Surrogate-model predictions for possibly hypothetical materials.

When Pd/Zn site exchange in orthorhombic intermetallic ZnPd (Pmma) (charge: 0) is calculated with ML-r2SCAN, the antisite pair formation energy (nearby sites) is 1.25 eV.